Surrogate-model predictions

According to estimated r²SCAN+rVV10, AlTi4N3(0001) [P63/mmc]/Na3As(0001) [P63/mmc] (remark: this method failed a lab check: work of separation) has a work of separation per unit area of 1 J m-2.